Predictions of a model fitted to DFT for known or invented materials (not first-principles results).

Within ML-r²SCAN, orthorhombic La$_2$RhSn$_4$ in Amm2 is found to have a spectral reflectance R(λ) at 633 nm of 49.1 %.

Within ML-r²SCAN, tetragonal Ni$_2$Cu$_9$Au in P4/mmm is found to have a spectral reflectance R(λ) at 633 nm of 68.7 %.

Within ML-r²SCAN, tetragonal Ba$_2$MgSc$_4$Sn$_2$Rh in I$\bar{4}$m2 is found to have a spectral reflectance R(λ) at 633 nm of 45.8 %.

NiSn4 in Ccce was studied in ML-r²SCAN, where its spectral reflectance R(λ) at 633 nm equals 71.0 %.

tetragonal MgSn$_2$Bi in P4/mmm was studied in ML-r²SCAN, where its spectral reflectance R(λ) at 633 nm equals 76.8 %.

Within ML-r²SCAN, hexagonal CaMg$_6$Zn$_3$ in P6$_3$mc is found to have a spectral reflectance R(λ) at 633 nm of 78.9 %.

Within ML-r²SCAN, tetragonal Au$_4$Zn$_3$Ga in I4/mmm is found to have a spectral reflectance R(λ) at 633 nm of 74.4 %.

tetragonal LaMgRuGe$_2$ in I$\bar{4}$m2 was studied in ML-r²SCAN, where its spectral reflectance R(λ) at 633 nm equals 48.0 %.

orthorhombic Zr$_2$NbCo$_3$ in Cmmm was studied in ML-r²SCAN, where its spectral reflectance R(λ) at 633 nm equals 47.7 %.

Co4As in I4/m was studied in ML-r²SCAN, where its spectral reflectance R(λ) at 633 nm equals 60.6 %.

Within ML-r²SCAN, tetragonal Ti$_2$Co$_2$Zn in P4/mbm is found to have a spectral reflectance R(λ) at 633 nm of 56.2 %.

Within ML-r²SCAN, tetragonal YPtAl$_3$ in I4mm is found to have a spectral reflectance R(λ) at 633 nm of 58.1 %.

trigonal Ti$_3$Ag$_2$Al$_4$ in P$\bar{3}$m1 was studied in ML-r²SCAN, where its spectral reflectance R(λ) at 633 nm equals 51.9 %.

Within ML-r²SCAN, HfIr2 in I41/amd is found to have a spectral reflectance R(λ) at 633 nm of 53.0 %.

Within ML-r²SCAN, tetragonal Zr$_5$Ag$_4$In in P4/mmm is found to have a spectral reflectance R(λ) at 633 nm of 53.7 %.

Mg2Ni2In in C2/c was studied in ML-r²SCAN, where its spectral reflectance R(λ) at 633 nm equals 60.4 %.

Within ML-r²SCAN, CuNi2Os3Pd8Pt2 in P3m1 is found to have a spectral reflectance R(λ) at 633 nm of 73.0 %.

Within ML-r²SCAN+rVV10, tetragonal K$_2$Lu$_2$Sb$_2$S in I4/mmm is found to have a spectral reflectance R(λ) at 633 nm of 31.6 %.

rhombohedral BaPtAg$_2$Ga$_4$ in R$\bar{3}$m was studied in ML-r²SCAN, where its spectral reflectance R(λ) at 633 nm equals 60.4 %.

Within ML-r²SCAN, tetragonal YZn$_{11}$ in I4$_1$/amd is found to have a spectral reflectance R(λ) at 633 nm of 66.1 %.

Within ML-r²SCAN, orthorhombic ZrPd$_4$Ag in Pmmm is found to have a spectral reflectance R(λ) at 633 nm of 55.3 %.

Within ML-r²SCAN, orthorhombic Pd$_2$Cu$_3$Au in Cmmm is found to have a spectral reflectance R(λ) at 633 nm of 64.2 %.

Ca2SnSb4 in P-4m2 was studied in ML-r²SCAN+rVV10, where its spectral reflectance R(λ) at 633 nm equals 40.3 %.

Within ML-r²SCAN, TaGeNiV5 in I4mm is found to have a spectral reflectance R(λ) at 633 nm of 59.3 %.